Predictions of a model fitted to DFT.

ML-r2SCAN with hybrid band edges run on BN/4H-SiC (remark: a learned potential made the glass; this method failed a lab check) finished: electron barrier = 2.2 eV
ML-r²SCAN run on Pd2B on an α-Ga2O3(0001) substrate finished: interface energy = 1.0 J/m²
ML-HSE06 run on Ba2F4H6O5Sr3 in P4/nmm finished: estimated band gap = 5.9 eV
ML-r²SCAN run on Al2Ga3Mo10N5 in R3m finished: energy of formation = -0.4 eV per atom
ML-r²SCAN run on Cs2PtCl6 in P-3m1 finished: static permittivity = 5.4
ML-r²SCAN run on copper containing dissolved technetium at 900 kelvin finished: free energy of segregation to grain boundaries = -0.3 eV
ML-r2SCAN with HSE06's shift run on amorphous SiAlON (19.8 at.% Si, 19.8 at.% Al, 42.2 at.% O and 18.1 at.% N) (remark: a learned potential made the glass; this method failed a lab check) finished: estimated Tauc gap = 5.4 eV
ML-DD-RSH-CAM run on Na3RuH7 in P42/mnm, In on H's site (remark: further charges may be stable) finished: transition level above valence band (0/-1) = 3.8 eV
ML-r²SCAN run on amorphous SiO2/HfO2 with a mixed-oxide dipole layer (75% Sc, 25% Y) (remark: a learned potential made the glass; this method failed a lab check; the HfO2 is largely crystalline) finished: threshold shift = -0.19 V
ML-r2SCAN with HSE06 band edges run on scheelite-type IKO4, F_O (remark: further charges may be stable) finished: transition level above valence band (+1/0) = 2.4 eV
ML-r2SCAN+rVV10 run on Cl3HRb4 in Cmmm finished: mean electron mass = 0.8 electron masses
ML-HSE06 run on In8S8Te14W7 in P-6 finished: estimated band gap = 0.7 eV